Machine-learning estimates, not calculations

Formula	Symmetry	System	Method	Remark	Result
ZrSiO4	I41/amd	complex of substitutional Al on the Si site and substitutional Ca on the Zr site at nearest-neighbour separation	ML-estimated HSE06	shallow levels aren't counted	transition level above valence band (-1/-2) 1.38 eV
2H-WS2	P63/mmc	Ba at a site normally held by W directly beside Mo occupying one W site	surrogate HSE06	shallow levels aren't counted	-1/-2 charge-state transition energy above the VBM 0.84 eV